ML-DFT (r2SCAN) gives Pt₄Cr₆CN₃ [R3] a Fermi-level spin polarization of 4 %. ML-DFT (r2SCAN) gives In₂CuGe₂N₅ [Cmc2₁] a Fermi-level spin polarization of -38 %. ML-DFT (r2SCAN) predicts that Rh₂SnFe₁₆Al₁₂Hf₅ [P3m1] has a Fermi-level spin polarization of -11 %. ML-DFT (r2SCAN) predicts that FeMnTa₂ [Fm3̄m] has a Fermi-level spin polarization of 58 %.